Properties predicted by machine learning for real and hypothetical materials (not simulated directly).

Crystal; Space group; System; Method; Isotopically pure lattice thermal conductivity [W/(m K)]
CuAuS; Cmcm; at 300 K; ML-r²SCAN; 2.9